Estimates for ideal, clean interfaces

| Crystal | Theory | Remark | Work per unit area to separate the interface into two free surfaces [J/m2] |
|---|---|---|---|
| Ruddlesden-Popper Ca3Ti2O7 (110) with a hexagonal SrAg5 (0001) overlayer | surrogate r2SCAN+rVV10 | this method failed a lab check: work of separation | 1.06 |